compound & symmetry & system & theory & remark & result \\
\hline
Ca4MnTe4Se & I-4, tetragonal & (210)-oriented surface, from the bulk band edges & ML-HSE & - & ionization energy 5.8 eV \\
BaSc2As2 & I4/mmm, tetragonal & - & ML-r²SCAN+rVV10 & - & formation energy -1.3 eV atom⁻¹ \\
Tl3Rb3Sn2Se8 & Cc, monoclinic & - & ML-r²SCAN+rVV10 & - & rigidity modulus 7 GPa \\
Ag2HgGeTeS3 & Cm, monoclinic & H(i) center & an ML model of the study of a defect (r²SCAN+rVV10, against HSE06's band edges) & further charges may be stable & ΔEf of the defect at midgap under optimal growth conditions for its formation 0.9 eV \\
GaP/Hg0.3125Zn0.6875S0.75Te0.25 on GaAs(001) & - & - & ML-HSE06 + SOC & this method failed a lab check & valence band step from Hg0.3125Zn0.6875S0.75Te0.25 to GaP 0.2 eV \\
RbBaHfSbO6 & Cmcm, orthorhombic & - & ML-HSE & - & predicted energy gap 4.7 eV \\
Zr2Si & P-62m, hexagonal & Si–Zr antisite pair, charge: 0 & ML-r²SCAN & - & formation energy of a close antisite pair 4.2 eV \\
SrTiN2(001) (P4/nmm) covered by YMg(100) (Pm-3m) & - & - & ML-r²SCAN+rVV10 & this method failed a lab check & W_sep 1.6 J/m² \\